Surrogate-model predictions

formula	functional	interfacial work of separation [J m-2]
rhombohedral RbPrSe2(0001) with a cubic BP(100) overlayer	estimated r2SCAN+rVV10	0.5
trigonal BaMg2Bi2(10-11) with a trigonal SrMg2Sb2(10-11) overlayer	estimated r2SCAN+rVV10	1